{"compound": "amorphous Te0.51Si0.24Sb0.15S0.1", "method": "ML-HSE", "remark": "a learned potential made the glass", "estimated gap without tail states [eV]": 1.8}
{"compound": "amorphous Si62Al38 oxynitride with 20% N", "method": "ML-HSE", "remark": "a learned potential made the glass", "estimated energy gap including band tails [eV]": 4.8}
{"compound": "amorphous Si68Y32 oxide", "method": "ML-HSE", "remark": "a learned potential made the glass", "estimated energy gap including band tails [eV]": 5.8}
{"compound": "amorphous Ge0.34Te0.34As0.18Se0.14", "method": "ML-r2SCAN+D3", "remark": "a learned potential made the glass", "estimated gap without tail states [eV]": 1.1}
{"compound": "amorphous Ti0.8Si0.2Ox", "method": "ML-HSE", "remark": "a learned potential made the glass", "estimated energy gap including band tails [eV]": 4.0}
{"compound": "amorphous magnesium silicon tantalum oxynitride (Si/(Mg+Si+Ta) = 0.28, Ta/(Mg+Si+Ta) = 0.2, N/(N+O) = 0.23)", "method": "ML-r²SCAN", "remark": "a learned potential made the glass", "estimated energy gap including band tails [eV]": 3.2}
{"compound": "amorphous Si0.44Ti0.3Al0.26O1.87", "method": "ML-HSE", "remark": "a learned potential made the glass", "estimated energy gap including band tails [eV]": 4.4}
{"compound": "amorphous Ta0.34Mg0.28La0.25Al0.13O1.7", "method": "ML-r²SCAN", "remark": "a learned potential made the glass", "estimated energy gap including band tails [eV]": 4.0}
{"compound": "non-crystalline germanium-arsenic-antimony-selenium (57 at.% Ge, 14 at.% As, 9 at.% Sb and 20 at.% Se)", "method": "ML-HSE", "remark": "a learned potential made the glass", "estimated gap without tail states [eV]": 1.5}
{"compound": "amorphous Ga0.61S0.21Te0.15Si0.03", "method": "ML-HSE", "remark": "a learned potential made the glass", "estimated gap without tail states [eV]": 1.9}
{"compound": "amorphous Te0.78Ge0.15As0.07", "method": "ML-r2SCAN+D3", "remark": "a learned potential made the glass", "estimated gap without tail states [eV]": 0.9}
{"compound": "amorphous silicon strontium oxynitride (Sr/(Si+Sr) = 0.07, N/(N+O) = 0.32)", "method": "ML-r²SCAN", "remark": "a learned potential made the glass", "estimated energy gap including band tails [eV]": 3.5}
{"compound": "amorphous Te-Ge (25 at.% Ge, balance Te)", "method": "ML-r2SCAN+D3", "remark": "a learned potential made the glass", "estimated gap without tail states [eV]": 0.9}
{"compound": "amorphous Si63Mg37 oxynitride with 27% N", "method": "ML-r²SCAN", "remark": "a learned potential made the glass", "estimated energy gap including band tails [eV]": 3.4}
{"compound": "amorphous Te0.67Si0.25Ge0.08", "method": "ML-r2SCAN+D3", "remark": "a learned potential made the glass", "estimated gap without tail states [eV]": 1.2}
{"compound": "amorphous Se93Al7 oxide", "method": "ML-r²SCAN", "remark": "a learned potential made the glass", "estimated energy gap including band tails [eV]": 3.1}
{"compound": "amorphous Te0.61As0.3Si0.09", "method": "ML-HSE", "remark": "a learned potential made the glass", "estimated gap without tail states [eV]": 1.4}
{"compound": "amorphous Si61Mg25Y14 oxide", "method": "ML-HSE", "remark": "a learned potential made the glass", "estimated energy gap including band tails [eV]": 5.7}
{"compound": "amorphous Si0.7Sc0.3O1.85", "method": "ML-HSE", "remark": "a learned potential made the glass", "estimated energy gap including band tails [eV]": 5.6}
{"compound": "amorphous aluminum silicon scandium lanthanum oxynitride (Si/(Al+Si+Sc+La) = 0.34, Sc/(Al+Si+Sc+La) = 0.13, La/(Al+Si+Sc+La) = 0.11, N/(N+O) = 0.3)", "method": "ML-HSE", "remark": "a learned potential made the glass", "estimated energy gap including band tails [eV]": 4.2}
{"compound": "amorphous Te0.56Sb0.26Se0.11Ga0.07", "method": "ML-HSE", "remark": "a learned potential made the glass", "estimated gap without tail states [eV]": 1.3}
{"compound": "amorphous O61Al32Ti7 oxide", "method": "ML-r²SCAN", "remark": "a learned potential made the glass", "estimated energy gap including band tails [eV]": 2.9}
{"compound": "amorphous Al0.6La0.15Si0.14Ti0.11O1.63", "method": "ML-HSE", "remark": "a learned potential made the glass", "estimated energy gap including band tails [eV]": 4.8}
{"compound": "amorphous germanium tungsten oxynitride (W/(Ge+W) = 0.15, N/(N+O) = 0.28)", "method": "ML-r²SCAN", "remark": "a learned potential made the glass", "estimated energy gap including band tails [eV]": 2.4}
{"compound": "amorphous Ge20Ga16Te64", "method": "ML-r2SCAN+D3", "remark": "a learned potential made the glass", "estimated gap without tail states [eV]": 1.0}
{"compound": "amorphous Sr69Si31 oxide", "method": "ML-r²SCAN", "remark": "a learned potential made the glass", "estimated energy gap including band tails [eV]": 3.7}
{"compound": "amorphous silicon lanthanum oxynitride (La/(Si+La) = 0.12, N/(N+O) = 0.4)", "method": "ML-HSE", "remark": "a learned potential made the glass", "estimated energy gap including band tails [eV]": 4.4}
{"compound": "amorphous silicon lanthanum magnesium oxynitride (La/(Si+La+Mg) = 0.25, Mg/(Si+La+Mg) = 0.2, N/(N+O) = 0.34)", "method": "ML-r²SCAN", "remark": "a learned potential made the glass", "estimated energy gap including band tails [eV]": 3.2}
{"compound": "amorphous Se0.5Sb0.19S0.16Ge0.15", "method": "ML-HSE", "remark": "a learned potential made the glass", "estimated gap without tail states [eV]": 2.3}
{"compound": "amorphous S0.41Se0.27Sb0.21Ga0.07Ge0.04", "method": "ML-HSE", "remark": "a learned potential made the glass", "estimated gap without tail states [eV]": 2.0}
{"compound": "amorphous aluminum silicon yttrium oxynitride (Si/(Al+Si+Y) = 0.37, Y/(Al+Si+Y) = 0.12, N/(N+O) = 0.22)", "method": "ML-HSE", "remark": "a learned potential made the glass", "estimated energy gap including band tails [eV]": 4.5}
{"compound": "amorphous Si80Ti10La10 oxynitride with 6% N", "method": "ML-r²SCAN", "remark": "a learned potential made the glass", "estimated energy gap including band tails [eV]": 2.8}